Machine-learning estimates (not simulated directly)

ML-r2SCAN+SOC run on TiGe2Te2S2 (C2/m) finished: spin splitting of the conduction band = 0 meV
ML-r2SCAN+SOC run on Ca2GeO3Cl2 (I4/m) finished: spin splitting of the conduction band = 0 meV
ML-r2SCAN+SOC run on MgZrAs2Se6 (R3) finished: spin splitting of the conduction band = 32 meV
ML-r2SCAN+SOC run on Cu3HfO5 (P1) finished: spin splitting of the conduction band = 5 meV